Approximate values from a learned model for real and hypothetical materials.

| formula | space group | system | functional | RPBE-calculated hydrogen adsorption energy ΔE_H* [eV] |
|---|---|---|---|---|
| ThZn2Ga4Pt5 | Pm | (011) surface | ML-RPBE | -0.21 |